Machine-learning estimates, not calculations

TbZn(100) grown on NbGe$_2$(0001) was studied in ML-predicted r2SCAN+rVV10, where its work of interfacial separation equals 3.24 J/m^2. NdZn(100) grown on LaAsTe(001) was studied in ML-predicted r2SCAN+rVV10 (remark: this method failed a lab check: work of separation), where its work of interfacial separation equals 1.65 J/m^2. Within ML-predicted r2SCAN+rVV10, LaPd$_3$(111) grown on Ba$_3$Nb$_2$O$_8$(0001) (remark: this method failed a lab check: work of separation) is found to have a work of interfacial separation of 1.26 J/m^2. NiAl(110) grown on LaInO$_3$(100) was studied in ML-predicted r2SCAN+rVV10 (remark: this method failed a lab check: work of separation), where its work of interfacial separation equals 1.68 J/m^2. Within ML-predicted r2SCAN+rVV10, Co$_2$FeAl(110) grown on ZrRu(110) is found to have a work of interfacial separation of 4.34 J/m^2. Within ML-predicted r2SCAN+rVV10, Cmcm ZrTe5(010) on P63/mmc Nb2AlC(0001) is found to have a work of interfacial separation of 2.15 J/m^2. Fm-3m TaC(100) on P63/m PrBr3(11-20) was studied in ML-predicted r2SCAN+rVV10 (remark: this method failed a lab check: work of separation), where its work of interfacial separation equals 0.4 J/m^2. CuPd(110) on B-ended TiB2(0001) (aluminium diboride structure) was studied in ML-predicted r2SCAN+rVV10 (remark: this method has passed no lab check, and failed one on pairs that react), where its work of separation (WoS) equals 4.22 J/m^2. Within ML-predicted r2SCAN+rVV10, Ta$_3$B$_2$(100) grown on Pd$_3$P$_2$S$_8$(0001) (remark: this method failed a lab check: work of separation) is found to have a work of interfacial separation of 2.41 J/m^2. P-3m1 TiSe2(0001) on Pm-3n Nb3Te(111) was studied in ML-predicted r2SCAN+rVV10, where its work of interfacial separation equals 2.19 J/m^2. FeAl$_3$Si$_2$(100) grown on RbYS$_2$(10$\bar{1}$4) was studied in ML-predicted r2SCAN+rVV10 (remark: this method failed a lab check: work of separation), where its work of interfacial separation equals 0.55 J/m^2. Pnma CaSnO3(010) on Pnnm FeAs2(010) was studied in ML-predicted r2SCAN+rVV10, where its work of interfacial separation equals 1.44 J/m^2. CoSn$_2$(101) grown on LiTaO$_3$(11$\bar{2}$0) was studied in ML-predicted r2SCAN+rVV10 (remark: this method failed a lab check: work of separation), where its work of interfacial separation equals 0.64 J/m^2. Mo(100) grown on Co$_2$FeGa(100) was studied in ML-predicted r2SCAN+rVV10, where its work of interfacial separation equals 5.09 J/m^2. SnO$_2$(100) grown on ZrS$_2$(0001) was studied in ML-predicted r2SCAN+rVV10, where its work of interfacial separation equals 0.28 J/m^2. Within ML-predicted r2SCAN+rVV10, Ca$_2$Ta$_2$O$_7$(110) grown on Gd$_2$Sn$_2$O$_7$(110) is found to have a work of interfacial separation of 1.38 J/m^2. Within ML-predicted r2SCAN+rVV10, Ni$_3$Se$_2$(10$\bar{1}$1) grown on FeB(210) is found to have a work of interfacial separation of 1.92 J/m^2. Within ML-predicted r2SCAN+rVV10, LiPb(11$\bar{2}$0) grown on BAs(110) (remark: this method failed a lab check: work of separation) is found to have a work of interfacial separation of 1.09 J/m^2. Sb(0001) grown on RbTbSe$_2$(0001) was studied in ML-predicted r2SCAN+rVV10 (remark: this method failed a lab check: work of separation), where its work of interfacial separation equals 0.25 J/m^2. GeS(001) grown on TmOI(001) was studied in ML-predicted r2SCAN+rVV10, where its work of interfacial separation equals 0.15 J/m^2. Within ML-predicted r2SCAN+rVV10, Ti$_3$Se$_4$(10$\bar{1}$0) grown on FeNi$_3$(100) is found to have a work of interfacial separation of 2.12 J/m^2. Within ML-predicted r2SCAN+rVV10, hexagonal NbN(10$\bar{1}$0) grown on MoSi$_2$(001) is found to have a work of interfacial separation of 2.03 J/m^2. CaZn$_2$P$_2$(10$\bar{1}$1) grown on CdTe(110) was studied in ML-predicted r2SCAN+rVV10, where its work of interfacial separation equals 0.38 J/m^2. Within ML-predicted r2SCAN+rVV10, tetragonal BaTiO$_3$(100) grown on ScNiBi(100) is found to have a work of interfacial separation of 1.69 J/m^2. CaTi$_2$O$_4$(021) grown on Co$_2$AlSi$_2$(01$\bar{1}$1) was studied in ML-predicted r2SCAN+rVV10, where its work of interfacial separation equals 3.02 J/m^2. Within ML-predicted r2SCAN+rVV10, Cmcm ZrSi2(001) on Fm-3m Pd(111) is found to have a work of interfacial separation of 4.25 J/m^2. SiTe$_2$(0001) grown on body-centered cubic W(100) was studied in ML-predicted r2SCAN+rVV10, where its work of interfacial separation equals 3.38 J/m^2. Ni(001) on WC-ended W2C(110) (ζ-Fe2N structure) was studied in ML-predicted r2SCAN+rVV10 (remark: this method has passed no lab check, and failed one on pairs that react), where its work of separation (WoS) equals 4.37 J/m^2. Within ML-predicted r2SCAN+rVV10, LaGaO$_3$(010) covered by Al$_3$Sc(111) (remark: this method failed a lab check: a work of adhesion's change between two substrates) is found to have a work of separation (WoS) of 2.62 J/m^2. Within ML-predicted r2SCAN+rVV10, LaNi$_2$(110) grown on CsBr(110) (remark: this method failed a lab check: work of separation) is found to have a work of interfacial separation of 0.51 J/m^2. Within ML-predicted r2SCAN+rVV10, RuAl(110) on CoSi2(110) (fluorite structure) (remark: this method has passed no lab check, and failed one on pairs that react) is found to have a work of separation (WoS) of 4.24 J/m^2. WC(10$\bar{1}$1) grown on AlSb(111)B was studied in ML-predicted r2SCAN+rVV10 (remark: this method failed a lab check: work of separation), where its work of interfacial separation equals 2.72 J/m^2.